Surrogate-model predictions

Crystal, Symmetry, Case, Functional, Remark, Result
HfZrO4 (HZO), No. 7, "In_Hf–Ta_Hf center, ordered alloy structure", estimated HSE06, shallow levels aren't counted, E(0/+) - E_VBM 0.51 eV
Ge (germanium), -, In_Ge–Li_Ge center, estimated HSE06, shallow levels aren't counted, E(2-/-) - E_VBM 0.29 eV
2H-WSe2, P63/mmc, Cl on Se's site next to Li on W's site, ML-predicted HSE06, shallow levels aren't counted, E(-/0) - E_VBM 0.45 eV
monoclinic ZrO2, P21/c, interstitial Co next to interstitial Mn, surrogate HSE06, shallow levels aren't counted, E(6+/7+) - E_VBM 0.59 eV
GaP (gallium phosphide), -, V_Ga–Co_i center, ML-HSE06, shallow levels aren't counted, E(0/+) - E_VBM 0.01 eV
monoclinic HfO2, P21/c, Mg on Hf's site next to interstitial Be, surrogate HSE06, shallow levels aren't counted, E(0/2+) - E_VBM 0.67 eV
wurtzite beryllium oxide, No. 186, Ca_Be–F_O center, estimated HSE06, shallow levels aren't counted, E(5-/3-) - E_VBM 9.57 eV
2H-WS2, P63/mmc, Mg on W's site next to interstitial N, ML-predicted HSE06, shallow levels aren't counted, E(-/0) - E_VBM 0.35 eV
AlN (aluminum nitride), -, Se_N–V_Al center, surrogate HSE06, shallow levels aren't counted, E(0/+) - E_VBM 1.7 eV
hexagonal boron nitride, -, pair made of a lithium interstitial and a vanadium interstitial, ML-HSE06, shallow levels aren't counted, E(-/0) - E_VBM 5.47 eV
InGaZnO4, P2/m, "As on Ga's site next to Hf on In's site, an ordered alloy", estimated HSE06, shallow levels aren't counted, E(+/3+) - E_VBM 2.42 eV
A-lanthanum oxide, -, Ge_La–Li_La center, estimated HSE06, shallow levels aren't counted, E(-/+) - E_VBM 1.28 eV